ML-r2SCAN predicts that B15 Li7 O30 Pb1 Sb2 (R32) has a r2SCAN gap without the coupling of 3.45 eV.

ML-r2SCAN predicts that Na2 Pd1 Se2 (Immm) has a r2SCAN gap without the coupling of 0.72 eV.

ML-r2SCAN predicts that Ac1 Al1 O5 Ti1 (C2/c) has a r2SCAN gap without the coupling of 3.24 eV.

ML-r2SCAN gives O21 P7 Pb2 Rb3 (P-1) a r2SCAN gap without the coupling of 5.35 eV.

ML-r2SCAN gives MgTa2O6 (P42/mnm) a r2SCAN gap without the coupling of 3.44 eV.

ML-r2SCAN gives TlHF2 (R-3m) a r2SCAN gap without the coupling of 4.17 eV.

ML-r2SCAN predicts that C14H8S4 (Cc) has a r2SCAN gap without the coupling of 2.16 eV.

ML-r2SCAN predicts that Ba5Sc2Sb6 (Pbam) has a r2SCAN gap without the coupling of 0.49 eV.

ML-r2SCAN predicts that Bi1 Ce1 K1 S4 (Imma) has a r2SCAN gap without the coupling of 1.08 eV.

ML-r2SCAN predicts that C8H4O8Sn2 (P-1) has a r2SCAN gap without the coupling of 2.97 eV.

ML-r2SCAN gives Np2 O2 Te1 (I4/mmm) a r2SCAN gap without the coupling of 0.85 eV.

ML-r2SCAN predicts that As2 Ca1 Li4 (R-3m) has a r2SCAN gap without the coupling of 1.41 eV.

ML-r2SCAN gives ZrS2Br2 (C2/m) a r2SCAN gap without the coupling of 1.76 eV.

ML-r2SCAN predicts that Au1 P1 Rb1 Se2 Te1 (C2/m) has a r2SCAN gap without the coupling of 1.00 eV.

ML-r2SCAN predicts that NaZrO(VO4) (P21) has a r2SCAN gap without the coupling of 3.23 eV.

ML-r2SCAN gives Hf2 Li6 O7 (C2/c) a r2SCAN gap without the coupling of 5.00 eV.